Provenance: each value below was estimated by a machine-learned model emulating the named method, and none was calculated or measured. Some random noise has been added.

The association energy (energy released on pairing, with all species neutral) for a complex of substitutional Re on the Ge site and the Cr-on-Ge substitution at nearest-neighbour separation in germanium, according to surrogate HSE06, is 1.59 eV.
In this work, the pair binding strength (energy by which the neutral pair lies below its separate neutral constituents) for N occupying one Si site next to Se substituting for Si in SiGe, ordered as zinc blende (the real alloy is random) at the surrogate HSE06 level is 1.30 eV.
Turning to a defect pair in silicon with Ge at a site normally held by Si next to a single Hf interstitial, the surrogate HSE06 neutral-pair binding energy amounts to 0.41 eV.
For the neutral-pair binding energy (positive when the pair is more stable than its separate neutral parts) of Y2O3 (Ia-3) containing Bi on the O sublattice and one Nb atom in an interstitial position as nearest neighbours, surrogate HSE06 yields 3.6 eV.
System: β-gallia-type Ga2O3(010) coated with Cu(111), with 13.1 atoms/nm² of O at the boundary (remark: not checked against measurements); functional: surrogate r2SCAN; relaxed interfacial work of separation: 0.99 J/m2.
Turning to the Fe interstitial and the C_i defect side by side in SiGe (F-43m), the surrogate HSE06 pair stabilization energy (energy saved by combining two neutral defects into a neutral complex) amounts to 1.48 eV.
Evaluating the pair binding strength (energy by which the neutral pair lies below its separate neutral constituents) for W at an interstitial site immediately neighbouring one Nb atom in an interstitial position in AlAs with surrogate HSE06 gives 1.7 eV.
The surrogate r2SCAN functional places the relaxed adhesion energy (work per area to split the interface, minimized over which surface keeps the impurity) for Al(001)/aluminium diboride-type MgB2(10-11) with B at 0.62 monolayer coverage between film and substrate (remark: not checked against measurements) at about 2.21 J/m².
As for a pair of adjacent defects in SiGe, ordered as zinc blende (the real alloy is random) comprising one Br atom in place of a host Si atom and a single W interstitial, the association energy (energy released on pairing, with all species neutral) with surrogate HSE06 comes out at about 1.87 eV.
Within the surrogate HSE06 approximation, the neutral-pair binding energy for N substituting for Ge and substitutional As on the Si site on neighbouring sites in SiGe, ordered as zinc blende (the real alloy is random) takes the value 1.7 eV.
For Zn on a host lattice site located at the SiGe(001)/Na boundary (remark: an idealized interface), the segregation energy (minimum dopant energy over interface sites minus its energy within the semiconductor) expected from surrogate r2SCAN is -0.6 eV.
